Task: estimate the ML-r2SCAN result for Co3Ir on amorphous SiO2 (remark: a learned potential made the glass).
Answer: rigid work of separation 0.99 J m-2

Task: estimate the ML-HSE06 with spin–orbit coupling result for the ZnCdSe (6.25% Zn)/InGaP (31.25% In) interface on a (001) GaSb substrate (remark: this method failed a lab check).
Answer: valence band offset of the first layer with respect to the second layer -0.73 eV

Q: What does ML-r2SCAN give for Ca12Co8In5Mg5 in P6_3/mmc?
A: The shear modulus of elasticity is 24.2 GPa.

Task: estimate the ML-r2SCAN+rVV10 result for a (110)-oriented surface of CdNa2Te2 in Cmc2_1.
Answer: E_surf 0.36 J m-2

Q: What does ML-r2SCAN, quasi-harmonic to first order give for Sc10Sn3Sb3 in P-62m?
A: The αV/3 at 300 K (r2SCAN) is 11.6 ppm/°C.

Task: estimate the ML-r2SCAN result for Lu3GaO6 in R-3m.
Answer: static k value 13.8

Task: estimate the ML-r2SCAN+rVV10 result for amorphous Si59La21B20 oxide (remark: a learned potential made the glass).
Answer: density ρ 3.25 g/cm3

Q: What does ML-HSE06 with spin–orbit coupling give for Al0.5Ga0.5As0.3125Sb0.6875/In0.75Al0.25As0.5P0.5 on In0.625Al0.375As(001) (remark: this method failed a lab check)?
A: The conduction band offset of the second layer with respect to the first layer is -0.64 eV.